Estimated by a model fitted to DFT

P4/mmm TiAlN2(001) [rock salt (100)] on P63/mmc Hf(10-10)
functional: ML-estimated r2SCAN+rVV10
interfacial work of separation: 2.9 J/m²

P21/c Co2Al9(001) on P-3m1 SrMg2As2(10-11)
functional: ML-estimated r2SCAN+rVV10
remark: this method failed a lab check: work of separation
interfacial work of separation: 1.2 J/m²

Pm-3n Nb3Te(111) on Im-3m Fe(110)
functional: ML-estimated r2SCAN+rVV10
interfacial work of separation: 3.7 J/m²

I4/mcm TiSb2(110) on P63/mmc BaNiO3(10-10)
functional: ML-estimated r2SCAN+rVV10
remark: this method failed a lab check: work of separation
interfacial work of separation: 1.2 J/m²

Ni3Sn4(100) grown on PtSe2(0001)
functional: ML-estimated r2SCAN+rVV10
interfacial work of separation: 1.3 J/m²

Bi2Ir2O7(100) grown on LuS(100)
functional: ML-estimated r2SCAN+rVV10
interfacial work of separation: 3.1 J/m²

R-3m RbTbSe2(11-20) on R-3m KDyS2(0001)
functional: ML-estimated r2SCAN+rVV10
interfacial work of separation: 0.4 J/m²

TiAl(101) on top of Sn-terminated Zr2SnC(0001) (211 MAX type)
functional: ML-estimated r2SCAN+rVV10
remark: this method has passed no lab check, and failed one on pairs that react
interfacial work of separation: 2.9 J/m²

Fddd TiSi2(001) on Pm-3m Cu3Au(111)
functional: ML-estimated r2SCAN+rVV10
interfacial work of separation: 2.9 J/m²

FeCo(110) grown on Hf(10-11)
functional: ML-estimated r2SCAN+rVV10
interfacial work of separation: 4.5 J/m²

Ti3InN(110) grown on MgB2(10-10)
functional: ML-estimated r2SCAN+rVV10
interfacial work of separation: 5.4 J/m²

P63/mmc Mg(10-11) on Fm-3m BaF2(110)
functional: ML-estimated r2SCAN+rVV10
remark: this method failed a lab check: work of separation
interfacial work of separation: 0.4 J/m²